Rb2MnF6 (Fm-3m); ML-r²SCAN+U+rVV10; vibrational free energy (600 K): -121 meV/atom
CaBe(CO3)2 (R-3); ML-DFT (r2SCAN); vibrational free energy (600 K): 31 meV/atom
As1 Cd1 In1 Te1 (R3m); ML-r²SCAN+rVV10; vibrational free energy (600 K): -219 meV/atom
K2NiF6 (Fm-3m); ML-r²SCAN+U; vibrational free energy (600 K): -99 meV/atom
FeRh (Fd-3m); ML-DFT (r2SCAN); vibrational free energy (600 K): -135 meV/atom
Cr5 In1 S8 (P21/m); ML-DFT (r2SCAN); vibrational free energy (600 K): -107 meV/atom
beta-Sr2GeN2; ML-DFT (r2SCAN); vibrational free energy (600 K): -113 meV/atom
Cs3AsO3 (P213); ML-r²SCAN+rVV10; vibrational free energy (600 K): -180 meV/atom